Note: every value here is a machine-learned estimate of the named method's result; none was calculated or measured. Some random noise has been added.

The trapping energy (energy released when the neutral cluster binds one more neutral interstitial) obtained with estimated HSE06 for an extra Zn atom between lattice sites attached to the vacancy-centred As2V cluster in α-Ge is 4.2 eV.
At the estimated HSE06 level, the binding energy of the complex (neutral pair from neutral constituents, energy released on pairing) for the Mg_Ge-La_Ge complex in zincblende Si0.5Ge0.5 (long-range-ordered alloy) is 1.2 eV.
The short answer is that the estimated HSE06 complex binding energy (neutral pair from neutral constituents, positive = bound) for substitutional Y paired with substitutional As in diamond cubic Si (Fd-3m) is about 2.5 eV.
Applied to the Mo_i–Ag_i complex in diamond-cubic Ge (Fd-3m, #227), estimated HSE06 gives the binding energy for neutral pair from neutral constituents (isolated defects minus complex) as 0.4 eV.
For interstitial Ni next to interstitial Pd in zinc-blende SiGe (F-43m, an ordered alloy), we find the estimated HSE06 binding energy for neutral defects (energy released on pairing) to be 0.87 eV.
Based on estimated HSE06, the pair binding energy for neutral defects (isolated defects minus complex) for Cd_Si–P_Si in zinc-blende SiGe (an ordered alloy) is estimated at about 1.5 eV.
The interstitial trapping energy (energy before capture minus energy after, neutral charge states throughout) that estimated HSE06 assigns to the defect in diamond-cubic Ge (Fd-3m) made by adding the Hf_i defect to the vacancy-centred N4V cluster is 3.28 eV.
Based on estimated HSE06, the pair binding energy for neutral pair from neutral constituents (isolated defects minus complex) for As substituting for Si paired with the Na interstitial (As_Si–Na_i) in zincblende SiGe (ordered alloy phase) is estimated at about 0.01 eV.
In the estimated HSE06 description of the complex formed by Ge-site Li and Si-site S in zinc-blende Si0.5Ge0.5 (an ordered alloy), the complex binding energy (neutral defects, positive if bound) is about 3.4 eV.
The estimated HSE06 value of the stepwise interstitial binding energy for Cl at an interstitial site bound to a vacancy decorated with one As on adjacent substitutional sites in diamond-cubic Ge (Fd-3m) (remark: all defects neutral) is about 2.73 eV.
The estimated HSE06 prediction for the association energy for neutral defects (energy released on pairing) of a pair made of interstitial silver and substitutional tungsten in α-germanium is about 1.3 eV.
The interstitial trapping energy obtained with estimated HSE06 for the Mo_i defect added to the CV complex in diamond-cubic Ge (Fd-3m) (remark: all defects neutral) is about 4.83 eV.
The estimated HSE06 functional places the binding energy (positive if they attract) (between neutral defects) for an iron interstitial adjacent to a rhenium substitutional in silicon-I at about 1.73 eV.
For a single Zr interstitial added to the vacancy-centred AlV cluster in elemental silicon-I (remark: all defects neutral), the incremental interstitial binding energy at the estimated HSE06 level of theory is 2.9 eV.
Evaluating the binding energy for neutral defects (positive = bound) for Ga on Si's site next to interstitial Ag in zinc-blende SiGe (F-43m, an ordered alloy) with estimated HSE06 gives 1.6 eV.
